Machine-learning estimates, not calculations

Within ML-predicted r2SCAN+rVV10, a ScAl3 (100) [Pm-3m]/PdTe (10-10) [P6_3/mmc] stack is found to have a separation work of 1.97 J/m².

Within ML-predicted r2SCAN+rVV10, a MoSi2 (001) [I4/mmm]/CrO2 (110) [P4_2/mnm] stack is found to have a separation work of 2.14 J/m².

Immm Nb3B4(001) on P-4m2 InGaSb2(100) [zincblende (110)] was studied in ML-predicted r2SCAN+rVV10 (remark: this method failed a lab check: work of separation), where its separation work equals 2.62 J/m².

Within ML-predicted r2SCAN+rVV10, a WN (0001) [P-6m2]/SiSe2 (100) [Ibam] stack (remark: this method failed a lab check: work of separation) is found to have a separation work of 2.32 J/m².

Within ML-predicted r2SCAN+rVV10, a FeAl3Si2 (001) [Pbcn]/AuBr (001) [P4_2/ncm] stack (remark: this method failed a lab check: work of separation) is found to have a separation work of 1.6 J/m².

Within ML-predicted r2SCAN+rVV10, a MgAg (111) [Pm-3m]/In (101) [I4/mmm] stack is found to have a separation work of 1.58 J/m².

a PdHg (101) [P4/mmm]/NiAs (10-11) [P6_3/mmc] stack was studied in ML-predicted r2SCAN+rVV10, where its separation work equals 2.01 J/m².

Within ML-predicted r2SCAN+rVV10, a Mo (100) [Im-3m]/AlGaAs2 (112) [P-4m2] [zincblende (110)] stack (remark: this method failed a lab check: work of separation) is found to have a separation work of 3.26 J/m².

Fm-3m Pt(110) on P63/mmc LaSeF(10-10) was studied in ML-predicted r2SCAN+rVV10 (remark: this method failed a lab check: work of separation), where its separation work equals 0.96 J/m².

Fm-3m LaH2(111) on Pm-3m KZnF3(100) was studied in ML-predicted r2SCAN+rVV10 (remark: this method failed a lab check: work of separation), where its separation work equals 1.03 J/m².

a LaSe (100) [Fm-3m]/AlF3 (10-11) [R-3c] stack was studied in ML-predicted r2SCAN+rVV10 (remark: this method failed a lab check: work of separation), where its separation work equals 0.85 J/m².

Fdd2 PdF4(100) on Imm2 SrSi6N8(010) was studied in ML-predicted r2SCAN+rVV10, where its separation work equals 5.3 J/m².

Within ML-predicted r2SCAN+rVV10, a TiSi2 (021) [Cmcm]/PdHg (110) [P4/mmm] stack is found to have a separation work of 2.23 J/m².

Within ML-predicted r2SCAN+rVV10, a Ba2NF (10-14) [R-3m]/LaAsTe (001) [Pnma] stack is found to have a separation work of 1.18 J/m².

Within ML-predicted r2SCAN+rVV10, Pm-3m ThTe(100) on I4/mcm Zr2Ni(110) is found to have a separation work of 3.02 J/m².

Within ML-predicted r2SCAN+rVV10, Nb(110) on TaSi2(10−11) (C40 structure) (remark: this method has passed no lab check, and failed one on pairs that react) is found to have an ideal work of separation (W_sep) of 4.01 J/m².

Within ML-predicted r2SCAN+rVV10, Zr (0001) on a ZrO2 (101) (tetragonal zirconia structure) substrate (remark: this method failed a lab check: a work of adhesion's change between two substrates) is found to have an ideal work of separation (W_sep) of 2.23 J/m².

Ir (111) on a Re-terminated ReB2 (0001) (rhenium diboride type) substrate was studied in ML-predicted r2SCAN+rVV10 (remark: this method has passed no lab check, and failed one on pairs that react), where its ideal work of separation (W_sep) equals 5.6 J/m².

a GeO2 (10-10) [P3_121]/ZnF2 (110) [P4_2/mnm] stack was studied in ML-predicted r2SCAN+rVV10, where its separation work equals 1.61 J/m².

a Hf2N2S (0001) [P-3m1]/TbPO4 (100) [I4_1/amd] stack was studied in ML-predicted r2SCAN+rVV10, where its separation work equals 1.19 J/m².

Within ML-predicted r2SCAN+rVV10, Fm-3m LaMg3(111) on P63/mmc Ru(10-11) is found to have a separation work of 3.37 J/m².

an YZn (100) [Pm-3m]/C (0001) [P6_3/mmc] stack was studied in ML-predicted r2SCAN+rVV10, where its separation work equals 1.25 J/m².

a TbTe (100) [Fm-3m]/MgCl2 (0001) [P-3m1] stack was studied in ML-predicted r2SCAN+rVV10 (remark: this method failed a lab check: work of separation), where its separation work equals 0.32 J/m².

a NiSi (011) [Pnma]/TaGe2 (10-10) [P6_222] stack was studied in ML-predicted r2SCAN+rVV10, where its separation work equals 3.42 J/m².

a Ru (10-11) [P6_3/mmc]/NbTe4 (110) [P4/mcc] stack was studied in ML-predicted r2SCAN+rVV10, where its separation work equals 2.36 J/m².

P-3m1 TiSe2(0001) on P-3m1 MgBr2(0001) was studied in ML-predicted r2SCAN+rVV10 (remark: this method failed a lab check: work of separation), where its separation work equals 0.23 J/m².

Fm-3m Rh(110) on Ama2 Sr2GeSe4(010) was studied in ML-predicted r2SCAN+rVV10 (remark: this method failed a lab check: work of separation), where its separation work equals 1.57 J/m².

Within ML-predicted r2SCAN+rVV10, a Co2AlSi2 (0001) [P-3m1]/LaZn5 (10-10) [P6/mmm] stack is found to have a separation work of 2.66 J/m².

I4/mcm W2B(101) on P4/mmm CoPt(001) was studied in ML-predicted r2SCAN+rVV10, where its separation work equals 5.43 J/m².

a Sr4As2O (001) [I4/mmm]/Sr2SnS4 (010) [Ama2] stack was studied in ML-predicted r2SCAN+rVV10, where its separation work equals 0.86 J/m².

a PtSe2 (0001) [P-3m1]/ZnPdF6 (0001) [R-3] stack was studied in ML-predicted r2SCAN+rVV10 (remark: this method failed a lab check: work of separation), where its separation work equals 0.48 J/m².

Within ML-predicted r2SCAN+rVV10, a TlBr (100) [Pm-3m]/LaOF (100) [P4/nmm] stack is found to have a separation work of 0.57 J/m².